| crystal | space group | system | functional | remark | result |
|---|---|---|---|---|---|
| La3O6Te | R-3, #148 | - | ML-r²SCAN | - | cohesive energy E_c 6.04 eV/atom |
| AlMg2SrZn | I4mm, #107 | - | ML-r²SCAN | - | lowest bulk plasmon energy 11.0 eV |
| ScZrSbC | P-3m1 | - | ML-r²SCAN | - | solar absorptivity of the opaque material 45.2 % |
| BaGaO8ScSi2 | C2, #5 | - | ML-r²SCAN | - | predicted dE_g^dir/d ln V -5.59 eV |
| Rh4ScZr | F-43m, #216 | - | ML-r²SCAN | probably metallic, and in good metals electrons carry most of the heat | glass limit of κ_lat 1.03 W/m-K |
| Br4SrTl2 | C2/m, #12 | - | ML-r2SCAN+SOC | - | conduction-band spin splitting 0.0 meV |
| Ba2PtSe | P4/mmm, #123 | - | ML-r2SCAN+rVV10 | - | cohesive energy E_c 4.83 eV/atom |
| Cl6CsInK2 | P21/c, #14 | - | ML-r2SCAN+rVV10 shifted to the HSE06 gap | - | birefringence in the long-wavelength limit 0.0042 |
| B3CrHgO7 | Cmme, #67 | evaluated at temperature T = 300 K | ML-r2SCAN+U | - | lattice thermal conductivity at a grain size of 100 nm 7.4 W/m-K |
| MgPtZn | Cmcm, #63 | - | ML-r²SCAN | - | stiffness coefficient c44 42.5 GPa |
| PtSnY2 | P21/m, #11 | - | ML-r2SCAN+rVV10 | - | minimum unscreened plasma energy over polarizations 1.24 eV |
| Co7Ge6Y4 | Im-3m, #229 | - | ML-r²SCAN | - | imaginary part of the dielectric constant due to interband transitions at 5 eV 9.6 |